Surrogate-model predictions for real and hypothetical materials.

ML-r2SCAN+rVV10 run on CdIn2GeP4 [Pmn21] finished: density = 4.68 g/cm3
ML-r2SCAN and r2SCAN+rVV10 run on Mg4CdHgTe6 [P21] finished: largest ω_LO among the polar modes = 287 cm^-1